# Learned estimates of DFT results for materials that may not exist

ML-r2SCAN run on amorphous N49Fe44Nb7 (remark: a learned potential made the glass) finished: average bond length = 2.308 Å